Predictions of a model fitted to DFT for materials that may not exist (not simulated directly).

ML-r2SCAN and HSE06 run on Ba(H2PO4)2 (Pccn) finished: ε_inf = 2.4
ML-DFT-r2SCAN run on NaLi3Zn3Mo3O12 (P21/c) finished: ε_∞ (r2SCAN) = 4.9
ML-r2SCANh run on PbY2O4 (Pnma) finished: ε_inf = 4.7
ML-r2SCAN and r2SCAN+rVV10 run on Sr4Sb2O (I4/mmm) finished: ε_inf = 7.3